Machine-learning estimates, not calculations

{"compound": "CeO2(110) with a Cu(001) overlayer", "method": "estimated r2SCAN+rVV10", "remark": "this method failed a lab check: a work of adhesion's change between two substrates", "reversible work per unit area to separate the interface into two free surfaces [J m-2]": 1.3}
{"compound": "Fd-3m HfW2(100) on Pnnm Bi2O2S(110)", "method": "estimated r2SCAN+rVV10", "remark": "this method failed a lab check: work of separation", "work per unit area to separate the interface into two free surfaces [J m-2]": 2.9}
{"compound": "Li2O(111) with a Hf(0001) overlayer", "method": "estimated r2SCAN+rVV10", "remark": "this method failed a lab check: a work of adhesion's change between two substrates", "reversible work per unit area to separate the interface into two free surfaces [J m-2]": 0.86}
{"compound": "cubic PdCu3(111)/cubic La(100) stack", "method": "estimated r2SCAN+rVV10", "work per unit area to separate the interface into two free surfaces [J m-2]": 2.83}
{"compound": "cubic YIr2(110)/cubic Cr3Si(100) stack", "method": "estimated r2SCAN+rVV10", "work per unit area to separate the interface into two free surfaces [J m-2]": 4.54}
{"compound": "orthorhombic AlInN2(100) [wurtzite (11-20)]/tetragonal BaWO4(001) stack", "method": "estimated r2SCAN+rVV10", "work per unit area to separate the interface into two free surfaces [J m-2]": 1.8}
{"compound": "orthorhombic LaRh(001)/orthorhombic CaSnO3(001) stack", "method": "estimated r2SCAN+rVV10", "remark": "this method failed a lab check: work of separation", "work per unit area to separate the interface into two free surfaces [J m-2]": 2.28}
{"compound": "rhombohedral NaYS2(0001)/rhombohedral RbLuSe2(0001) stack", "method": "estimated r2SCAN+rVV10", "work per unit area to separate the interface into two free surfaces [J m-2]": 1.05}
{"compound": "rutile-structured GeO2(101) with an Al3Sc(111) overlayer", "method": "estimated r2SCAN+rVV10", "remark": "this method failed a lab check: a work of adhesion's change between two substrates", "reversible work per unit area to separate the interface into two free surfaces [J m-2]": 3.14}
{"compound": "F-43m CuI(100) on I-42m Cu2CdGeTe4(001)", "method": "estimated r2SCAN+rVV10", "work per unit area to separate the interface into two free surfaces [J m-2]": 0.77}
{"compound": "cubic VTc(111)/cubic TiN(100) stack", "method": "estimated r2SCAN+rVV10", "work per unit area to separate the interface into two free surfaces [J m-2]": 2.73}
{"compound": "P4/mmm MnPt(101) on Fm-3m ScSe(100)", "method": "estimated r2SCAN+rVV10", "work per unit area to separate the interface into two free surfaces [J m-2]": 1.93}
{"compound": "hexagonal ZrTe(11-20)/tetragonal Ag2ZnSnS4(001) stack", "method": "estimated r2SCAN+rVV10", "remark": "this method failed a lab check: work of separation", "work per unit area to separate the interface into two free surfaces [J m-2]": 1.34}
{"compound": "P4/mbm Hf3Si2(110) on Pm-3m SrTl(110)", "method": "estimated r2SCAN+rVV10", "work per unit area to separate the interface into two free surfaces [J m-2]": 2.35}
{"compound": "cubic ScPt3(111)/hexagonal ThNi2(0001) stack", "method": "estimated r2SCAN+rVV10", "work per unit area to separate the interface into two free surfaces [J m-2]": 3.85}
{"compound": "trigonal Pr2O2S(01-11)/rhombohedral MgCN2(01-12) stack", "method": "estimated r2SCAN+rVV10", "work per unit area to separate the interface into two free surfaces [J m-2]": 0.75}
{"compound": "Fd-3m LiGa(110) on Fm-3m ThSe(100)", "method": "estimated r2SCAN+rVV10", "work per unit area to separate the interface into two free surfaces [J m-2]": 1.16}
{"compound": "cubic FeCo(110)/rhombohedral GaGeTe(0001) stack", "method": "estimated r2SCAN+rVV10", "remark": "this method failed a lab check: work of separation", "work per unit area to separate the interface into two free surfaces [J m-2]": 0.92}
{"compound": "tetragonal Cu2CdGeSe4(001)/orthorhombic LaLuO3(100) stack", "method": "estimated r2SCAN+rVV10", "work per unit area to separate the interface into two free surfaces [J m-2]": 0.76}
{"compound": "cubic YRh2(100)/cubic Cr(111) stack", "method": "estimated r2SCAN+rVV10", "work per unit area to separate the interface into two free surfaces [J m-2]": 3.94}
{"compound": "Im-3m Nb(100) on Pm-3m TiRu(110)", "method": "estimated r2SCAN+rVV10", "work per unit area to separate the interface into two free surfaces [J m-2]": 4.1}
{"compound": "Pnma SrZrO3(001) on Pnma LaInO3(100)", "method": "estimated r2SCAN+rVV10", "work per unit area to separate the interface into two free surfaces [J m-2]": 2.85}
{"compound": "cubic Mg2Ge(110)/cubic FeSi(110) stack", "method": "estimated r2SCAN+rVV10", "work per unit area to separate the interface into two free surfaces [J m-2]": 2.48}
{"compound": "tetragonal Nb4O5(100)/cubic HoTl(110) stack", "method": "estimated r2SCAN+rVV10", "work per unit area to separate the interface into two free surfaces [J m-2]": 2.96}
{"compound": "polar orthorhombic hafnia-structured HfO2(110) with a Sr(001) overlayer", "method": "estimated r2SCAN+rVV10", "remark": "this method failed a lab check: a work of adhesion's change between two substrates", "reversible work per unit area to separate the interface into two free surfaces [J m-2]": 1.14}
{"compound": "cubic BaS(100)/rhombohedral B6P(10-11) stack", "method": "estimated r2SCAN+rVV10", "work per unit area to separate the interface into two free surfaces [J m-2]": 0.99}
{"compound": "C2/m Pt3Si(11-1) on I-4 Ni3P(101)", "method": "estimated r2SCAN+rVV10", "work per unit area to separate the interface into two free surfaces [J m-2]": 3.28}
{"compound": "tetragonal Pa(101)/hexagonal YCu5(10-10) stack", "method": "estimated r2SCAN+rVV10", "work per unit area to separate the interface into two free surfaces [J m-2]": 3.68}
{"compound": "orthorhombic Ni2Si(100)/cubic Pt(100) stack", "method": "estimated r2SCAN+rVV10", "work per unit area to separate the interface into two free surfaces [J m-2]": 4.48}
{"compound": "P63/mmc NiSb(10-10) on R-3m PtCoO2(0001)", "method": "estimated r2SCAN+rVV10", "work per unit area to separate the interface into two free surfaces [J m-2]": 3.51}
{"compound": "P-6m2 NbN(10-11) on P-3m1 Er2O2Se(01-11)", "method": "estimated r2SCAN+rVV10", "remark": "this method failed a lab check: work of separation", "work per unit area to separate the interface into two free surfaces [J m-2]": 2.25}
{"compound": "cubic Pd(111)/cubic MgAg(110) stack", "method": "estimated r2SCAN+rVV10", "work per unit area to separate the interface into two free surfaces [J m-2]": 3.35}